These calculated values have been blurred a little, so none is exact

Formula, Case, Method, Transition level above valence band (+2/-1) [eV]
monoclinic HfO2, C on O's site next to Ta on Hf's site, approximate HSE06, 2.64